Predictions of a model fitted to DFT (not simulated directly)

When Pt2AlGa [I4/mmm] is calculated with ML-r2SCAN, the average interband dielectric loss factor ε″ over the 800–2500 nm band is 23.1. When Zr₁₂V₅Cr [Fmm2, No. 42] is calculated with ML-r2SCAN+U, the net spin moment is 0.002 μB per atom. When Zn on Ga's site in AgZn2GaS4 [Pmn21] (in the growth that favours it most) is calculated with ML-r2SCAN with HSE06 band edges (remark: further charges may be stable), the defect formation energy of the 0 charge state for E_F at the valence band edge is 1.12 eV. We ran ML-r2SCAN on Sn₃ZnY₄Ba₂ [P4̄m2, No. 115] and found that its binding energy per atom relative to free atoms (SOC included) is 3.73 eV atom⁻¹. When Ba19Ge15IN8 [Imm2] is calculated with ML-r2SCAN, the resistivity scaling figure of merit ρλ for the best axis is 54.4 ×10⁻¹⁶ Ω m². We ran ML-r2SCAN on MgGeS₂ [Pmc2₁, No. 26] and found that its width of the largest phonon bandgap is 11 cm⁻¹. We ran ML-r2SCAN on RhGa₂Zn₄Ca₆Sr₂ [P4̄m2, No. 115] and found that its √⟨v_F²⟩ is 3.75 ×10⁵ m/s. When SrP₁₀ [Cmc2₁, No. 36] is calculated with ML-r2SCAN, the specific heat c_v at 298 K is 0.581 J/g·K. When In₈Ca₇SrBa₄As₁₆ [Pbcn, No. 60] is calculated with ML-r2SCAN+rVV10, the elastic constant C13 is 29 GPa. We ran ML-r2SCAN+U on BiCrGa₂O₆ [R3, No. 146] (at a temperature of 300 K) and found that its lattice thermal conductivity is 4.5 W/m-K. When InY₃S₆ [R3, No. 146] is calculated with ML-r2SCAN, the highest piezoelectric d constant for shear deformation is 5.1 pC/N. We ran ML-r2SCAN on SnCo₄GaIn₃ZnSc₃ [P4mm, No. 99] and found that its lowest free-carrier plasma energy is 1.86 eV.